Values estimated by a neural network

| compound | space group | case | method | remark | result |
|---|---|---|---|---|---|
| Cs2CuSiO4 | I-4 | (100) surface | ML-DFT (r2SCAN) | - | γ$_{surf}$ 0.40 J/m² |
| Ni$_{38}$Ti$_{25}$Zr$_{18}$P$_{19}$ amorphous alloy (at.%) | - | - | ML-DFT (r2SCAN) | a learned potential made the glass | mass density ρ$_m$ 6.51 g cm⁻³ |
| Fr$_2$SeHCl | #11 | - | ML-r2SCAN+rVV10 | - | predicted band-gap energy 3.05 eV |
| chalcopyrite MgGeP$_2$(110) with a L12 HfIr$_3$(100) overlayer | - | - | ML-r2SCAN+rVV10 with HSE06 band edges | this method failed a lab check | electron injection barrier 0.91 eV |
| cubic PbSe(111) with a trigonal TiSe$_2$(0001) overlayer | - | - | ML-r2SCAN+rVV10 with HSE06 band edges | this method failed a lab check | electron injection barrier 0.57 eV |
| (0001) AlGaZnF$_6$ surface | #149 | from the bulk band edges | ML-hybrid DFT (HSE06) | - | ionisation energy 7.26 eV |
| Fm-3m Pd(111) on P63/mmc Ti(0001) | - | - | ML-r2SCAN+rVV10 | this method failed a lab check | ideal work of separation 5.79 J/m² |
| (0001) Sr$_3$P$_6$O$_6$N$_8$ surface | #147 | from the bulk band edges | ML-hybrid DFT (HSE06) | - | ionisation energy 4.68 eV |